Estimates for ideal, clean interfaces

{"formula": "P63/mmc Ti(0001) on P4/mmm SrNb4O6(001)", "xc": "ML-r²SCAN+rVV10", "work of separation [J/m²]": 2.6}
{"formula": "PrPt2(110)/strontium molybdate (001) stack", "xc": "ML-r²SCAN+rVV10", "remark": "this method failed a lab check: work of separation", "work of separation [J/m²]": 1.3}
{"formula": "PtTe(0001)/Nb5N6(0001) stack", "xc": "ML-r²SCAN+rVV10", "work of separation [J/m²]": 1.66}
{"formula": "V3Sb(110)/PrHg(110) stack", "xc": "ML-r²SCAN+rVV10", "work of separation [J/m²]": 2.91}
{"formula": "Pm-3m Ti3InN(110) on F-43m BeS(110)", "xc": "ML-r²SCAN+rVV10", "remark": "this method failed a lab check: work of separation", "work of separation [J/m²]": 1.76}
{"formula": "LaOS(110)/rhombohedral germanium telluride (11-20) stack", "xc": "ML-r²SCAN+rVV10", "work of separation [J/m²]": 0.7}
{"formula": "silver(001) deposited on W5Si3-type pentamolybdenum trisilicide (101)", "xc": "ML-r²SCAN+rVV10", "remark": "this method has passed no lab check, and failed one on pairs that react", "work of separation [J/m²]": 2.37}
{"formula": "SrSn(010)/CuPN2(100) stack", "xc": "ML-r²SCAN+rVV10", "remark": "this method failed a lab check: work of separation", "work of separation [J/m²]": 2.43}